crystal; symmetry; case; method; remark; result
Bi5SnIn3Cs8; Pca21; -; ML-r²SCAN+rVV10; -; electron effective mass 0.85 m0
amorphous Sb oxynitride with 37% N; -; -; ML-DFT-r2SCAN; a learned potential made the glass; energy of formation per atom -1.10 eV/atom
GeSO4; P-1; (001) surface plane; ML-r²SCAN+rVV10; -; surface formation energy 0.15 J/m²
Pd8KSe4Br8; P-4m2; -; ML-rev-vdW-DF2; -; estimated energy gap 0.00 eV
CuH19C11I2N16; C2/m; -; ML-DFT-HSE06; -; estimated energy gap 3.33 eV
amorphous Si52La42B6 oxynitride with 35% N; -; -; ML-DFT-r2SCAN; a learned potential made the glass; static relative permittivity 15.2
MnNiO3; P-1; -; ML-r²SCAN+U; -; estimated energy gap 1.69 eV
hexagonal MoSe2(0001) covered by α-BiNbO4(100); -; -; ML-r²SCAN+rVV10; this method failed a lab check; interfacial work of separation 0.32 J/m²
amorphous germanium-antimony-selenium (10 at.% Ge, 15 at.% Sb and 75 at.% Se); -; -; ML-r²SCAN+rVV10; a learned potential made the glass; volumetric mass density 4.61 g/cm3
Ni5Ge3; C2/c; -; ML-DFT-r2SCAN; -; incompressibility 177 GPa
amorphous S61La30Ti9 oxide; -; -; ML-DFT-r2SCAN; a learned potential made the glass; energy of formation per atom -2.67 eV/atom
PdNiFe4; Amm2; (213) surface plane; ML-DFT-r2SCAN; -; surface formation energy 2.14 J/m²